Machine-learning estimates for real and hypothetical materials (not calculations)

Q: What does ML-r²SCAN give for Mg2Sn4Zn (R-3m)?
A: The modulus of rigidity (G) is 13 GPa.

Q: What does ML-r²SCAN give for Ni3Si/a-ZrO2 (remark: a learned potential made the glass; this method failed a lab check)?
A: The effective work function is 4.3 eV.

Task: estimate the ML-HSE result for Li2RbSb (Fm-3m).
Answer: optical dielectric constant 6.4

Q: What does ML-r2SCAN+rVV10 give for Ir(001) on a Mg-terminated KMgF3(001) substrate (remark: this method failed a lab check)?
A: The separation work is 0.6 J/m2.

Q: What does ML-r2SCAN+rVV10 give for BaCuS4Se6Ti4 (R3m)?
A: The bulk elastic modulus is 47 GPa.

Task: estimate the ML-r²SCAN result for NaSm(SeO3)(SeO4) (P21/c).
Answer: ΔE_f -1.8 eV per atom

Q: What does ML-r2SCAN+rVV10 give for Rh at infinite dilution in Bi (R-3m)?
A: The solution energy relative to the elemental solute is 1.2 eV.

Task: estimate the ML-r2SCAN+rVV10 with HSE06 band edges result for Cu(001) on a NaF(110) substrate.
Answer: barrier height Φ_Bn 3.4 eV

Task: estimate the ML-HSE result for a (001)-oriented CuO6Sr2Y2 surface (C2/m) (from the bulk band edges).
Answer: ionization potential 4.6 eV

Task: estimate the ML-r²SCAN result for FeIrScZn16 (R3m).
Answer: ω_p 3.1 eV

Task: estimate the ML-r²SCAN result for a (310)-oriented AlAt4Cu surface (I-4) (from the bulk band edges).
Answer: ionization potential 5.5 eV

Task: estimate the ML model of a dielectric-dependent hybrid + SOC result for β-Al0.5Ga1.5O3/β-Al1.25In0.25Ga0.5O3 on β-AlGaO3(010) (remark: this method failed a lab check).
Answer: conduction-band offset (β-Al1.25In0.25Ga0.5O3 minus β-Al0.5Ga1.5O3) 0.2 eV